Learned estimates of DFT results (not first-principles results)

Calculations on Zn11Bi2Au8 in I-4 with ML-r²SCAN+rVV10 yield a formation energy of -0.13 eV atom⁻¹.
With ML-r²SCAN, we obtain for Pr3InSbAs3S4 in Pnma a formation energy of -1.42 eV atom⁻¹.
Calculations on K2CeSc2S6 in C2/m with ML-r²SCAN+rVV10 yield a formation energy of -2.03 eV atom⁻¹.
Calculations on Cu3Al2Sn6I16Cl8 in P-1 with ML-HSE06+D3 yield a formation energy of -0.72 eV atom⁻¹.